HfZrW4 (space group F-43m) was studied in ML-r²SCAN, where its plasma energy equals 4.67 eV.
Within ML-r2SCAN+rVV10 with HSE06 band edges, the orthorhombic thallium iodide (001)/orthorhombic TaVO5(010) heterojunction is found to have a valence band offset Ev(TlI) − Ev(TaVO5) of 2.73 eV.
A (111) slab of ZnIrFeV (space group Fmm2, orthorhombic) was studied in ML-r²SCAN, where its work function φ equals 4.28 eV.
Within ML-r2SCAN with HSE06 band edges, a Mg dopant on a Bi site (Mg_{Bi}) in Bi4As4O11S (space group P-1, triclinic) (remark: further charges may be stable) is found to have a (0/-) acceptor level above the valence band of 0.68 eV.
glassy Ga0.36As0.1Sb0.54 was studied in ML-r2SCAN+D3 (remark: a learned potential made the glass), where its formation energy per atom equals -0.20 eV atom⁻¹.
Within ML-r2SCAN+rVV10, an isolated Ir solute atom in C (space group P63/mmc, hexagonal) is found to have a solution energy referenced to the solute's elemental chemical potential of 5.61 eV.
PtCuZn3Ce (space group P6/mmm, hexagonal) was studied in ML-r²SCAN, where its plasma energy equals 3.84 eV.
CuC4N10H10Cl2 (space group P-1, triclinic) was studied in ML-HSE, where its estimated band gap Eg equals 3.44 eV.
Within ML-r2SCAN+U, Ba2CoMoO6 (space group Fm-3m) is found to have a hole effective mass mh* of 4.6 m0.
PbCaSe2 (space group P4/mmm, tetragonal) was studied in ML-r2SCAN+rVV10 (remark: without LO-TO splitting), where its ω_max(Γ) equals 168 cm^-1.
Within ML-r2SCAN+rVV10 with HSE06 band edges, a film of cerium(001) on orthorhombic perovskite-structured strontium hafnate (001) is found to have a Schottky barrier height for electrons of 0.97 eV.
Within ML-r2SCAN+rVV10, glassy Ga0.1Ge0.72Te0.18 (remark: a learned potential made the glass) is found to have a density (d) of 5.36 g/cm^3.
glassy As0.12N0.23Te0.07Se0.58 was studied in ML-r2SCAN+rVV10 (remark: a learned potential made the glass), where its formation energy per atom equals 0.02 eV atom⁻¹.
Within ML-r2SCAN+rVV10, glassy boron-hydrogen (74 at.% B and 26 at.% H, density 2.272 g/cm³) (remark: a learned potential made the glass) is found to have a formation energy per atom of 0.18 eV atom⁻¹.
Within ML-r2SCAN+rVV10 with HSE06 band edges, a N dopant on a S site (N_{S}) in SbPS3 (space group C2, monoclinic) (Δμ at the growth limit of lowest defect ΔHf) (remark: further charges may be stable) is found to have an energy of defect formation with the Fermi level at the gap centre of 1.99 eV.
The (10-1) surface of Ba2InSe4 (space group P21/m) was studied in ML-r2SCAN+rVV10, where its surface energy equals 0.42 J/m².
Within an ML model of a dielectric-dependent hybrid with spin–orbit coupling, the β-Al1.5In0.25Ga0.25O3/β-AlGaO3 interface, strained to β-Al0.5In0.25Ga1.25O3 (−201) (remark: this method failed a lab check) is found to have a conduction band offset Ec(β-AlGaO3) − Ec(β-Al1.5In0.25Ga0.25O3) of -0.21 eV.
a film of gold(111) on bixbyite-structured yttrium oxide (110) was studied in ML-r2SCAN+rVV10 (remark: this method failed a lab check), where its separation work equals 0.98 J/m².
Within ML-r²SCAN, W2Fe3BeTa10 (space group Cm, monoclinic) is found to have an estimated band gap Eg of 0.00 eV.
HfCuRbSe3 (space group Cmcm, orthorhombic) was studied in ML-r2SCAN+rVV10, where its bulk modulus B0 equals 41.8 GPa.
MgCaBaAs2 (space group Cmc21, orthorhombic) was studied in ML-r2SCAN+rVV10, where its bulk modulus B0 equals 44.7 GPa.
Within ML-r2SCAN+rVV10, NpCe2Rb3S6 (space group Pbam, orthorhombic) (remark: without LO-TO splitting) is found to have an ω_max(Γ) of 278 cm^-1.
Within ML-r2SCAN+rVV10, a film of CuZn(110) on tugarinovite-structured molybdenum dioxide (010) (remark: this method failed a lab check) is found to have a separation work of 0.94 J/m².
Within ML-r²SCAN, amorphous Y55Se18S27 (remark: a learned potential made the glass) is found to have a zero-frequency dielectric constant of 17.1.